Machine-learning estimates, not calculations

Q: What does surrogate r2SCAN+rVV10 give for the zinc-blende BeTe(110)/tetragonal AlInP2(112) [zincblende (110)] interface?
A: The interface separation energy is 1.6 J/m².

Task: estimate the surrogate r2SCAN+rVV10 result for I4/mmm ZrH2(101) on I41/amd Sn(101).
Answer: interface separation energy 1.7 J/m²

Q: What does surrogate r2SCAN+rVV10 give for Fd-3m Pd13Te3(111) on Im-3m Ta(111)?
A: The interface separation energy is 5.4 J/m².

Q: What does surrogate r2SCAN+rVV10 give for the orthorhombic ScGe2(010)/monoclinic ScTaO4(010) interface (remark: this method failed a lab check: work of separation)?
A: The interface separation energy is 1.1 J/m².

Q: What does surrogate r2SCAN+rVV10 give for the cubic ScB12(100)/kesterite Cu2ZnSnS4(001) interface (remark: this method failed a lab check: work of separation)?
A: The interface separation energy is 1.8 J/m².

Q: What does surrogate r2SCAN+rVV10 give for the CsCl-type HoHg(110)/orthorhombic Ag2BaSnS4(100) interface (remark: this method failed a lab check: work of separation)?
A: The interface separation energy is 1.9 J/m².

Q: What does surrogate r2SCAN+rVV10 give for the tetragonal Ta2B(101)/cubic FeNi3(100) interface?
A: The interface separation energy is 4.6 J/m².

Q: What does surrogate r2SCAN+rVV10 give for Pm-3m TmTl(110) on Fm-3m LaN(100) (remark: this method failed a lab check: work of separation)?
A: The interface separation energy is 1.4 J/m².

Q: What does surrogate r2SCAN+rVV10 give for the PbFCl-type LaSF(101)/tetragonal Ba3In2O6(001) interface?
A: The interface separation energy is 0.9 J/m².

Q: What does surrogate r2SCAN+rVV10 give for the KMgF3(110)–TiN(001) interface (remark: this method failed a lab check: a work of adhesion's change between two substrates)?
A: The work of interfacial separation per unit area is 0.7 J/m².

Q: What does surrogate r2SCAN+rVV10 give for the tetragonal TaTe4(110)/rhombohedral AlF3(10-14) interface (remark: this method failed a lab check: work of separation)?
A: The interface separation energy is 0.4 J/m².

Task: estimate the surrogate r2SCAN+rVV10 result for Pm-3m TiRu(100) on R-3m CuCrO2(01-12) (remark: this method failed a lab check: work of separation).
Answer: interface separation energy 3.2 J/m²

Q: What does surrogate r2SCAN+rVV10 give for the rhombohedral GeSb2Te4(0001)/rhombohedral MgPdF6(0001) interface?
A: The interface separation energy is 0.7 J/m².

Q: What does surrogate r2SCAN+rVV10 give for the bcc Na(111)/orthorhombic Pd2B(101) interface?
A: The interface separation energy is 1.8 J/m².

Task: estimate the surrogate r2SCAN+rVV10 result for the cubic BaMoO3(110)/bcc Cr(100) interface.
Answer: interface separation energy 1.8 J/m²

Q: What does surrogate r2SCAN+rVV10 give for Fm-3m Ag(111) on P6/mmm HfB2(0001)?
A: The interface separation energy is 3.5 J/m².

Task: estimate the surrogate r2SCAN+rVV10 result for the tetragonal Hf2Ge(112)/tetragonal TiAl3(001) interface.
Answer: interface separation energy 3.1 J/m²

Q: What does surrogate r2SCAN+rVV10 give for Cmcm ZrSi2(021) on P-3m1 Ag2F(10-10)?
A: The interface separation energy is 2.1 J/m².

Q: What does surrogate r2SCAN+rVV10 give for the hexagonal Hf5Ge3(10-10)/cubic MgAl2O4(110) interface (remark: this method failed a lab check: work of separation)?
A: The interface separation energy is 2.2 J/m².

Task: estimate the surrogate r2SCAN+rVV10 result for the antiperovskite Na3OCl(100)/orthorhombic Ba5Sb4(201) interface.
Answer: interface separation energy 1 J/m²

Q: What does surrogate r2SCAN+rVV10 give for the orthorhombic TiSi(210)/monoclinic ScNbO4(110) interface (remark: this method failed a lab check: work of separation)?
A: The interface separation energy is 0.9 J/m².

Task: estimate the surrogate r2SCAN+rVV10 result for the tetragonal Ta2Si(101)/emplectite BiCuS2(001) interface (remark: this method failed a lab check: work of separation).
Answer: interface separation energy 2.6 J/m²

Task: estimate the surrogate r2SCAN+rVV10 result for the cubic BaS(100)/cubic CsHgF3(100) interface.
Answer: interface separation energy 1.8 J/m²

Task: estimate the surrogate r2SCAN+rVV10 result for P-3m1 MgBe2N2(0001) on P42/mmc PtS(101).
Answer: interface separation energy 0.7 J/m²